## SnIF (P21/c)
ML-r2SCAN+rVV10 results
predicted energy gap including spin-orbit interaction: 2.50 eV

## NbCu6Sb6 (P6/mmm)
ML-r²SCAN results
predicted energy gap including spin-orbit interaction: 0.00 eV

## C18H12Br2N2Pd (P-1)
ML-HSE06 results
predicted energy gap including spin-orbit interaction: 2.76 eV

## Ba2GeS3F2 (Pnma)
ML-HSE06 results
predicted energy gap including spin-orbit interaction: 3.86 eV

## CrRu2Ga8 (C2/m)
ML-r²SCAN results
predicted energy gap including spin-orbit interaction: 0.00 eV

## V3NiIr2B2Al (Amm2)
ML-r²SCAN results
predicted energy gap including spin-orbit interaction: 0.00 eV

## KLiB2Te4 (C2/c)
ML-HSE06 results
predicted energy gap including spin-orbit interaction: 1.84 eV

## Li6NI2Br (I4/m)
ML-r²SCAN results
predicted energy gap including spin-orbit interaction: 3.13 eV